Predictions of a model fitted to DFT for known or invented materials (not first-principles results):

With ML-DFT-r2SCAN, we obtain for YNi2RuB (C2/m) a bulk modulus K of 171 GPa.

Calculations on TiNb6Rh2 (C2/m) with ML-DFT-r2SCAN yield a bulk modulus K of 196 GPa.

With ML-r²SCAN+rVV10, we obtain for SrLa2TiN (P4/mmm) a bulk modulus K of 54 GPa.

Calculations on C11H11Fe2NO7S2 (P-1) with ML-r²SCAN+rVV10 yield a bulk modulus K of 13.6 GPa.

Calculations on Cr₂Pd₉Te (P4/mmm) with ML-DFT-r2SCAN yield a bulk modulus K of 159 GPa.

With ML-DFT-r2SCAN, we obtain for ordered LiGa₀.₅Al₀.₅SeS (C2) a bulk modulus K of 41.5 GPa.

With ML-r²SCAN+rVV10, we obtain for Tl₄Y₃BiS₈ (R3̄m) a bulk modulus K of 51.7 GPa.

With ML-DFT-r2SCAN, we obtain for Ba₂CuNiN₂ (Pmmm) a bulk modulus K of 83 GPa.